amorphous Si0.8In0.2O1.4 on 4H-SiC / ML-r2SCAN with hybrid band edges (remark: a learned potential made the glass; this method failed a lab check) / conduction band offset Ec(Si0.8In0.2O1.4) − Ec(4H-SiC) 0.8 eV
InP–a-Ga0.7La0.3O1.29N0.14 interface / ML-r2SCAN with hybrid band edges (remark: a learned potential made the glass; this method failed a lab check) / conduction band offset Ec(Ga0.7La0.3O1.29N0.14) − Ec(InP) 1.4 eV
4H-SiC–a-FeO0.61N0.26 interface / ML-r2SCAN with hybrid band edges (remark: a learned potential made the glass; this method failed a lab check) / conduction band offset Ec(Fe1O0.61N0.26) − Ec(4H-SiC) -0.2 eV
amorphous V2Zr2O9 on In2AsP / ML-r2SCAN with hybrid band edges (remark: a learned potential made the glass; this method failed a lab check) / conduction band offset Ec(V2Zr2O9) − Ec(In2AsP) 1.7 eV
Ge–a-Ti0.8Al0.2O1.9 interface / ML-r2SCAN with hybrid band edges (remark: a learned potential made the glass; this method failed a lab check) / conduction band offset Ec(Ti0.8Al0.2O1.9) − Ec(Ge) 1.2 eV
GaN–a-YO1.29N0.14 interface / ML-r2SCAN with hybrid band edges (remark: a learned potential made the glass; this method failed a lab check) / conduction band offset Ec(Y1O1.29N0.14) − Ec(GaN) 1.2 eV
GaN–a-Be2Lu2O5 interface / ML-r2SCAN with hybrid band edges (remark: a learned potential made the glass; this method failed a lab check) / conduction band offset Ec(Be2Lu2O5) − Ec(GaN) 1.9 eV
Ge–a-La0.8B0.2O1.5 interface / ML-r2SCAN with hybrid band edges (remark: a learned potential made the glass; this method failed a lab check) / conduction band offset Ec(La0.8B0.2O1.5) − Ec(Ge) 3.0 eV
SiGe3–a-Be0.7Mg0.3O interface / ML-r2SCAN with hybrid band edges (remark: a learned potential made the glass; this method failed a lab check) / conduction band offset Ec(Be0.7Mg0.3O1) − Ec(SiGe3) 3.1 eV
Si3Ge–a-Si0.6Nb0.4O2.2 interface / ML-r2SCAN with hybrid band edges (remark: a learned potential made the glass; this method failed a lab check) / conduction band offset Ec(Si0.6Nb0.4O2.2) − Ec(Si3Ge) 1.0 eV
amorphous Si2Lu2O7 on GaN / ML-r2SCAN with hybrid band edges (remark: a learned potential made the glass; this method failed a lab check) / conduction band offset Ec(Si2Lu2O7) − Ec(GaN) 2.8 eV
GaN–a-Be0.7Sn0.3O1.3 interface / ML-r2SCAN with hybrid band edges (remark: a learned potential made the glass; this method failed a lab check) / conduction band offset Ec(Be0.7Sn0.3O1.3) − Ec(GaN) 0.4 eV
GaSb–a-Hf2As2Se9 interface / ML-r2SCAN with hybrid band edges (remark: a learned potential made the glass; this method failed a lab check) / conduction band offset Ec(Hf2As2Se9) − Ec(GaSb) 1.3 eV
monolayer MoS2–a-TiSiO4 interface / ML-r2SCAN with hybrid band edges (remark: a learned potential made the glass; this method failed a lab check) / conduction band offset Ec(TiSiO4) − Ec(MoS2) 1.2 eV
amorphous Hf0.9Mg0.1O1.38N0.35 on GaN / ML-r2SCAN with hybrid band edges (remark: a learned potential made the glass; this method failed a lab check) / conduction band offset Ec(Hf0.9Mg0.1O1.38N0.35) − Ec(GaN) 1.3 eV
amorphous Zr0.9Ti0.1O2 on monolayer MoTe2 / ML-r2SCAN with hybrid band edges (remark: a learned potential made the glass; this method failed a lab check) / conduction band offset Ec(Zr0.9Ti0.1O2) − Ec(MoTe2) 1.1 eV